Calculated results with some random noise added

| formula | system | method | remark | pair binding energy (S_O^0 + N_i^3- → (S_O–N_i)^3-, isolated defects minus complex) [eV] |
|---|---|---|---|---|
| monoclinic HfO2 | N_i–S_O pair | approximate HSE06 hybrid DFT | S_O–N_i(-3) may not be converged; S_O–N_i can rearrange into a lower defect; N_i(-3) can rearrange into a lower defect; the host may rearrange around N_i(-3); N_i can rearrange into a lower defect; a level of S_O–N_i may be missing | 0.19 |